Estimated by a model fitted to DFT

{"formula": "ZnS", "sg": "F-43m", "case": "Lu migration by the interstitial mechanism, zinc-blende, charge +3", "xc": "ML-predicted HSE06 hybrid DFT", "migration barrier [eV]": 1.38}
{"formula": "α-germanium", "case": "tellurium–vacancy pair (Te_{Ge}–Vac_{Ge})", "xc": "surrogate HSE06 hybrid DFT", "binding energy of the complex ((Te_{Ge}-Vac_{Ge})′′ formed from Te_{Ge}^{••} + Vac_{Ge}′′′′, energy cost of separating the pair) [eV]": 2.7}
{"formula": "cubic aluminum arsenide", "case": "scandium-titanium pair (Sc_{Al}–Ti_{Al})", "xc": "surrogate HSE06 hybrid DFT", "binding energy of the complex ((Sc_{Al}-Ti_{Al})^{•} formed from Sc_{Al}^{×} + Ti_{Al}^{•}, energy cost of separating the pair) [eV]": 0.08}
{"formula": "CaF2", "sg": "Fm-3m", "case": "C on F's site next to I on F's site", "xc": "ML-estimated HSE06 hybrid DFT", "binding energy of the complex ((C_{F}-I_{F})^{•} formed from C_{F}^{•} + I_{F}^{×}, energy cost of separating the pair) [eV]": 2.61}
{"formula": "Ga2O3", "sg": "C2/m", "case": "Mo migration by the interstitial mechanism, β-phase, charge +3", "xc": "ML-r2SCAN meta-GGA", "migration barrier [eV]": 1.46}
{"formula": "β-silicon nitride", "sg": "P63/m", "case": "Ga_{i} migration, 3+ charge state", "xc": "ML-estimated r2SCAN meta-GGA", "migration barrier [eV]": 0.09}
{"formula": "corundum (alumina)", "case": "chlorine-iron pair (Cl_{O}–Fe_{Al})", "xc": "estimated HSE06 hybrid DFT", "remark": "shallow levels aren't counted", "E(+/0) - E_VBM [eV]": 3.59}
{"formula": "α-quartz silica", "case": "yttrium-iron pair (Y_{Si}–Fe_{i})", "xc": "ML-estimated HSE06 hybrid DFT", "binding energy of the complex ((Y_{Si}-Fe_{i})^{••} formed from Y_{Si}^{×} + Fe_{i}^{••}, energy cost of separating the pair) [eV]": 1.43}
{"formula": "cubic Y2O3", "sg": "Ia-3", "case": "Hf on Y's site next to interstitial Be", "xc": "ML-estimated HSE06 hybrid DFT", "remark": "shallow levels aren't counted", "E(+/0) - E_VBM [eV]": 5.1}
{"formula": "silicon-I", "case": "chlorine-hydrogen pair (Cl_{Si}–H_{i})", "xc": "ML-predicted HSE06 hybrid DFT", "remark": "shallow levels aren't counted", "E_CBM - E(+/0) [eV]": 0.34}
{"formula": "wurtzite zinc oxide", "sg": "P63mc", "case": "Ge_{i} migration, neutral charge state", "xc": "ML-r2SCAN meta-GGA", "migration barrier [eV]": 0.8}
{"formula": "zinc blende Si0.5Ge0.5", "sg": "F-43m", "case": "boron-phosphorus pair (B_{Si}–P_{Ge}), ordered alloy", "xc": "ML-predicted HSE06 hybrid DFT", "binding energy of the complex ((B_{Si}-P_{Ge})^{×} formed from B_{Si}′ + P_{Ge}^{•}, energy cost of separating the pair) [eV]": 0.3}
{"formula": "cuprite cuprous oxide", "case": "carbon-hydrogen pair (C_{i}–H_{i})", "xc": "ML-estimated HSE06 hybrid DFT", "binding energy of the complex (neutral defects, energy cost of separating the pair) [eV]": 1.48}
{"formula": "hexagonal lanthanum oxide", "sg": "P-3m1", "case": "germanium-tin pair (Ge_{La}–Sn_{La})", "xc": "ML-HSE06 hybrid DFT", "binding energy of the complex ((Ge_{La}-Sn_{La})^{••} formed from Ge_{La}^{•} + Sn_{La}^{•}, energy cost of separating the pair) [eV]": 0.32}
{"formula": "2H-tungsten diselenide", "case": "iron-hydrogen pair (Fe_{W}–H_{i})", "xc": "ML-estimated HSE06 hybrid DFT", "binding energy of the complex ((Fe_{W}-H_{i})′ formed from Fe_{W}′′ + H_{i}^{•}, energy cost of separating the pair) [eV]": 1.16}
{"formula": "zinc blende ZnSe", "sg": "F-43m", "case": "tin-yttrium pair (Sn_{Zn}–Y_{Zn})", "xc": "ML-estimated HSE06 hybrid DFT", "binding energy of the complex ((Sn_{Zn}-Y_{Zn})^{•} formed from Sn_{Zn}^{×} + Y_{Zn}^{•}, energy cost of separating the pair) [eV]": 0.19}
{"formula": "InGaZnO4", "sg": "P2/m", "case": "Hf on Ga's site next to Re on Ga's site, an ordered alloy", "xc": "ML-predicted HSE06 hybrid DFT", "remark": "shallow levels aren't counted", "E_CBM - E(2+/+) [eV]": 0.46}
{"formula": "SnO", "sg": "P4/nmm", "case": "Br migration by the vacancy mechanism, tetragonal, on O's site, paired with a vacancy of O, charge +3", "xc": "ML-r2SCAN meta-GGA", "migration barrier [eV]": 1.56}
{"formula": "baddeleyite (zirconia)", "case": "aluminum-silicon pair (Al_{Zr}–Si_{O})", "xc": "ML-HSE06 hybrid DFT", "binding energy of the complex (Fermi level at the host's own trapped hole's level, energy cost of separating the pair) [eV]": 2.04}
{"formula": "zinc blende gallium arsenide", "sg": "F-43m", "case": "zinc-arsenic pair (Zn_{Ga}–As_{i})", "xc": "ML-predicted HSE06 hybrid DFT", "binding energy of the complex ((Zn_{Ga}-As_{i})^{••} formed from Zn_{Ga}′ + As_{i}^{••} + h⁺, energy cost of separating the pair) [eV]": 0.99}
{"formula": "c-boron nitride", "case": "antimony-titanium pair (Sb_{B}–Ti_{B})", "xc": "surrogate HSE06 hybrid DFT", "remark": "shallow levels aren't counted", "E(+/0) - E_VBM [eV]": 4.07}
{"formula": "rutile GeO2", "sg": "P42/mnm", "case": "Zr on Ge's site next to interstitial Ni", "xc": "estimated HSE06 hybrid DFT", "binding energy of the complex ((Zr_{Ge}-Ni_{i})^{••} formed from Zr_{Ge}^{×} + Ni_{i}^{••}, energy cost of separating the pair) [eV]": 0.16}
{"formula": "ordered ferroelectric Hf0.5Zr0.5O2", "sg": "Pc", "case": "N_{i} migration, 1+ charge state", "xc": "ML-HSE06 hybrid DFT", "migration barrier [eV]": 1.4}
{"formula": "ferroelectric orthorhombic hafnium oxide", "case": "selenium-chromium pair (Se_{O}–Cr_{i})", "xc": "surrogate HSE06 hybrid DFT", "binding energy of the complex (neutral defects, energy cost of separating the pair) [eV]": 0.59}